Estimated by a model fitted to DFT

According to ML-estimated HSE06, the nearest-neighbour pair of substitutional Ti on the Hf site and As occupying one O site in polar orthorhombic HfO2 has an energy gain upon As_O(+1) + Ti_Hf(0) → As_O–Ti_Hf(+1) of 1.05 eV.

At the estimated HSE06 level, the Nb_Zr-Nb_Zr complex in monoclinic ZrO2 shows a binding energy with the Fermi level at mid-gap of -0.08 eV.

At the ML-estimated HSE06 level, the Be_Zn-W_In complex in InGaZnO4 (P2/m) (an ordered alloy) shows a binding energy of the pair in charge state +2 of 0.1 eV.

According to estimated HSE06, Pd occupying one Ge site immediately neighbouring an extra Na atom between lattice sites in diamond-cubic Ge has a binding energy (positive if they attract) (Pd_Ge(-2) + Na_i(+1) → Pd_Ge–Na_i(-1)) of 0.7 eV.

At the surrogate HSE06 level, Cl substituting for As paired with O replacing an As atom in zinc-blende GaAs shows a binding energy, neutral complex from neutral partners of 1.07 eV.

According to ML-HSE06 hybrid DFT, a complex of carbon incorporated on the nitrogen sublattice and a vanadium interstitial defect in hexagonal GaN has a pairing energy (positive if bound) for (C$_{N}$-vanadium$_{i}$)$^{2+}$ from C$_{N}^{1-}$ + vanadium$_{i}^{3+}$ of 2.31 eV.

According to estimated HSE06, H at an interstitial site in the first coordination shell of Be on the Ge sublattice in quartz-type GeO2 has a fixed-charge binding energy (q = 0) of 1.89 eV.

According to surrogate HSE06, a Sr atom occupying a Zn site beside In in place of one Zn atom in wurtzite ZnO has a Fermi-level-dependent binding energy at the conduction band's bottom of -0.03 eV.

At the surrogate HSE06 level, the Al_C-B_Si pair in 3C-SiC shows an association energy for Al_C(0) + B_Si(-1) → Al_C–B_Si(-1) of 1.55 eV.

At the ML-estimated HSE06 level, a nearest-neighbor pair of sulfur on the oxygen site and substitutional lanthanum on the gallium sublattice in β-Ga2O3 (C2/m) shows a binding energy of the neutral pair of -0.24 eV.

According to ML-HSE06, the nearest-neighbour pair of a single Na atom replacing Hf and the Ta_Hf substitutional defect in HfZrO4 (Pc) (an ordered alloy) has a binding energy at E_F = mid-gap of 0.64 eV.

At the ML-HSE06 level, Ba on Al's site next to interstitial C in zinc-blende AlAs shows a binding energy of the complex formed via Ba_Al(0) + C_i(0) → Ba_Al–C_i(0) of 0.87 eV.

At the ML-estimated HSE06 level, As at a Si site paired with Se replacing a N atom in β-Si3N4 shows a binding energy (positive if they attract) (As_Si(-1) + Se_N(+1) → As_Si–Se_N(0)) of 1.66 eV.

At the surrogate HSE06 level, Mg on Al's site next to Zn on Al's site in theta-Al2O3 (C2/m) shows a fixed-charge binding energy for Mg_Al(0) + Zn_Al(+1) → Mg_Al–Zn_Al(+1) of 0.3 eV.

At the ML-HSE06 level, Mn on the Ca site paired with substitutional S on the F sublattice in fluorite CaF2 shows a defect-pair binding energy for Mn_Ca(+1) + S_F(+3) → Mn_Ca–S_F(+4) of 0.19 eV.

At the ML-HSE06 level, a Ni interstitial beside an As_La substitution in rhombohedral LaAlO3 shows a binding energy (positive if they attract) (As_La(0) + Ni_i(+1) → As_La–Ni_i(+1)) of 1.25 eV.